Surrogate-model predictions

P3121 AlPO4(0001) on P-3m1 MgI2(0001)
functional: estimated r2SCAN+rVV10
work of interfacial separation: 0.26 J/m2

rhombohedral PdCoO2(0001) deposited on cubic GaSb(110)
functional: estimated r2SCAN+rVV10
remark: this method failed a lab check: work of separation
work of interfacial separation: 3.07 J/m2